Estimated by a model fitted to DFT

Q: What does ML-predicted r2SCAN+rVV10 give for K(110)/TiO$_2$(101) (rutile structure) (remark: this method failed a lab check: a work of adhesion's change between two substrates)?
A: The ideal work of separation is 0.92 J m⁻².

Task: estimate the ML-predicted r2SCAN+rVV10 result for P4$_2$/mnm TaO$_2$(100) grown on I4/mmm HfH$_2$(112).
Answer: ideal work of separation 1.92 J m⁻²

Task: estimate the ML-predicted r2SCAN+rVV10 result for Fm$\bar{3}$m NbC(100) grown on P4/mcc TaTe$_4$(110).
Answer: ideal work of separation 0.54 J m⁻²

Q: What does ML-predicted r2SCAN+rVV10 give for Pm$\bar{3}$m MgAg(110) grown on I4$_1$/amd Mg$_2$NF(101) (remark: this method failed a lab check: work of separation)?
A: The ideal work of separation is 0.96 J m⁻².